A machine-learned model estimated all of the following values to approximate the stated functional; they are not calculations or measurements. Some random noise has been added.

Evaluating the relaxed work of separation for the Re(0001)/ZnO(10-10) (wurtzite type) interface with N at 11.9 atoms per nm² (remark: this method failed a lab check: a work of adhesion's change between two substrates) with ML-predicted r²SCAN+rVV10 gives about 0.6 J m-2.
System: the interface between Mg(0001) and LaB6(111) (calcium hexaboride type) containing B at a dose of 2.5e14 cm^-2 (remark: this method has passed no lab check, and failed one on pairs that react); functional: ML-predicted r²SCAN+rVV10; impurity-modified work of separation: 1.5 J m-2.
The table lists the ML-predicted r2SCAN relaxed separation energy per unit area for Pd(001) in contact with In2O3(110) (bixbyite structure) across an interface containing a sheet density of 2.8e14 O atoms per cm² (remark: not checked against measurements) as about 0.8 J m-2.
Property: work of separation; system: a film of RuAl(110) on Mo2C(111) (ζ-Fe2N type) with 11.6 atoms/nm² of C at the interface (remark: this method has passed no lab check, and failed one on pairs that react); ML-predicted r²SCAN+rVV10 value: 3.48 J m-2.
The work of separation that ML-predicted r2SCAN assigns to a layer of W(110) on a substrate of Nb2C(0001) (anti-CdI2 type) with 10.6 atoms/nm² of C sandwiched between them (remark: not checked against measurements) is about 5.2 J m-2.
Note that the ML-predicted r2SCAN relaxed work of separation (impurity left on the energetically preferred surface) for In(101) deposited over F at a dose of 1.1e15 cm^-2 on LiF(001) (rock salt type) (remark: not checked against measurements) is 0.32 J m-2.
Modelling the Pt(001)/TiSi2(001) (C54 structure) interface after the addition of B at a coverage of 1 ML (remark: not checked against measurements) with ML-predicted r2SCAN, one finds that the relaxed separation work is 2.4 J m-2.
The value we adopt for the ML-predicted r2SCAN relaxed film-substrate work of separation of Na(110)/TaN-terminated TaN(0001) (ε-TaN structure) with F impurities at 2.1e14 cm⁻² between film and substrate (remark: not checked against measurements) is 1.44 J m-2.
The ML-predicted r2SCAN value of the film-substrate work of separation (including relaxation, with the impurity remaining on the surface where it is more stable) for a film of NiAl(110) on N-terminated TaN(11-21) (ε-TaN structure) with P at 8.6 atoms per nm² at the interface (remark: not checked against measurements) is about 1.62 J m-2.
For the work of separation after relaxation of the Ga(010)/TiO2(110) (rutile structure) interface with 1.0e15 F atoms per square centimetre (remark: this method failed a lab check: a work of adhesion's change between two substrates), ML-predicted r²SCAN+rVV10 yields about 1.4 J m-2.
